Machine-learning estimates, not calculations

At the estimated HSE06 level, iodine replacing an oxygen atom next to a beryllium atom at an interstitial site in monoclinic HfO2 (P21/c) (remark: shallow levels aren't counted) shows a +1/-1 thermodynamic level (from VBM) of 4.96 eV.